None of the values below was calculated or measured; each is a machine-learned estimate of what the named method would yield. Some random noise has been added.

The total neutral-cluster binding energy that ML-estimated HSE06 assigns to the Bi2Ga2V cluster in Si is 6.5 eV.
The short answer is that the ML-estimated HSE06 binding energy for a vacant In site as a nearest neighbour of substitutional Co on the In site in zinc-blende InP (remark: all defects neutral) is 0.40 eV.
The ML-estimated HSE06 number for the interstitial binding energy (relative to the existing neutral cluster and a distant neutral interstitial, positive if bound) of the Sb4V cluster in silicon with the Ti_i defect attached is about 1.7 eV.
The table lists the ML-estimated HSE06 pair binding strength (energy by which the neutral pair lies below its separate neutral constituents) for a defect pair in zinc-blende InP with the Hf_In substitutional defect next to Pd at a site normally held by In as 0.75 eV.
Entry for the Sn(100)/Al-ended 211 MAX-type V2AlC(0001) junction incorporating 8.7 atoms/nm² of O (remark: not checked against measurements): ML-estimated r2SCAN relaxed work of separation (cost per unit area of detaching the film, with the impurity on the more favourable face) = about 0.1 J/m².
